Learned estimates of DFT results for known or invented materials:

## hexagonal NbSi2(0001)/orthorhombic SrN6(011) junction
ML-r²SCAN+rVV10 results
remark: this method failed a lab check
work of separation: 1.03 J m-2

## Pnma Ca2Ge(100) on I4/mmm Bi2O2Se(112)
ML-r²SCAN+rVV10 results
remark: this method failed a lab check
work of separation: 1.82 J m-2

## tetragonal FePd(001)/monoclinic Ta2Se3(10-1) junction
ML-r²SCAN+rVV10 results
remark: this method failed a lab check
work of separation: 1.65 J m-2

## cubic LiCl(100)/tetragonal Sn(100) junction
ML-r²SCAN+rVV10 results
remark: this method failed a lab check
work of separation: 0.30 J m-2